# Learned estimates of DFT results (not first-principles results)

formula; symmetry; method; ⟨ε2^inter⟩ (800–2500 nm)
Ba3GeRh8; No. 160; ML-DFT (r2SCAN); 47.4
Y4Sc2Si3Te3; No. 14; ML-DFT (r2SCAN); 14.8
Sc2Pd9Mg; No. 123; ML-DFT (r2SCAN); 24.7
MgCuIn2; No. 220; ML-DFT (r2SCAN); 59.0
CaNi5Ag2; No. 139; ML-DFT (r2SCAN); 42.0
Sc4Cu21Ge7Sb3Se29; R-3m; ML-DFT (r2SCAN); 8.7
La6Pm4Rh3Au13; Pmmm; ML-DFT (r2SCAN); 34.6
Ca2PtAu3Ga4; No. 115; ML-DFT (r2SCAN); 44.5